A fitted model's guesses:

With ML-r²SCAN with HSE06's shift, we obtain for a-Ti₀.₃₈Nb₀.₃₁P₀.₂Ge₀.₁₁O₂.₂₅ (remark: a learned potential made the glass; this method failed a lab check) a predicted Tauc gap of 4.21 eV.